Compound  Space group  System  Method  Remark  Result
KYSiS4  P21, monoclinic  -  ML-HSE  -  formation energy -1.57 eV per atom
Zr2Mo2O3(103) surface  I4mm, tetragonal  -  an ML model of the study of adsorption in HSE06 (starting from r²SCAN's structures)  -  adsorption energy of H by HSE06 -1.05 eV
AlGaAs (43.75% Al)/AlAsP (93.75% P) heterostructure (substrate: GaP(110))  -  -  ML-HSE06 + SOC  this method failed a lab check  electron barrier from the first layer into the second -0.23 eV
Be3SiPS2Cl3  I212121, orthorhombic  -  ML-HSE  -  predicted band gap 4.01 eV
ZnGa2P3  Imm2, orthorhombic  -  ML-r²SCAN  -  plasma frequency 3.82 eV
SrIr4In2Ag4  I-42m, tetragonal  -  ML-r²SCAN  -  formation energy -0.09 eV per atom
KLaO2(0001)/Ag2O(100)  -  -  ML-r²SCAN+rVV10 with HSE06 band edges  -  valence offset (film less substrate) -0.03 eV
C6H12GaNO6  C2221, orthorhombic  -  ML-r²SCAN+rVV10  -  electron effective mass 3.8 electron masses
AgTi deposited on a-SiO2  -  -  ML-r²SCAN  a learned potential made the glass  unrelaxed work of separation 0.68 J/m²
Sc2Zr4N3  P42/mnm, tetragonal  -  ML-r²SCAN  -  formation energy -1.39 eV per atom
Ba3Ca4Mg  P4/mmm, tetragonal  -  ML-r²SCAN  -  bulk modulus 13.4 GPa
Mg3Te2Se  P3m1, trigonal  -  ML-HSE  -  predicted band gap 2.79 eV
Gd2MnO2  I4/mmm  (102) surface  ML-r²SCAN  -  work function 2.76 eV
Sc3NbO6  R-3, rhombohedral  -  ML-r²SCAN+U  -  mean linear thermal expansion at 300 K 6.7 ppm/K
LiTl(110) grown on HfS2(0001)  -  -  ML-r²SCAN+rVV10  this method failed a lab check  work of separation 0.67 J/m²
BaMg3O4  P21/m, monoclinic  Mg monovacancy  ML-r²SCAN with HSE06 band edges  further charges may be stable  transition level above valence band (0/-1) 0.99 eV